Estimated by a model fitted to DFT

[ML-r²SCAN+rVV10] cubic VTc(111) on a cubic LuIr2(100) substrate: work of separation = 4.75 J/m²
[ML-r²SCAN+rVV10] Al(111) on LaPO4(010) (monazite structure) (remark: this method failed a lab check: a work of adhesion's change between two substrates): work of separation = 0.57 J/m²
[ML-r²SCAN+rVV10] Os(0001)/PbO(001) stack (remark: this method failed a lab check: a work of adhesion's change between two substrates): work of separation = 1.07 J/m²
[ML-r²SCAN+rVV10] La(111)/ZnF2(110) stack (remark: this method failed a lab check: a work of adhesion's change between two substrates): work of separation = 2.15 J/m²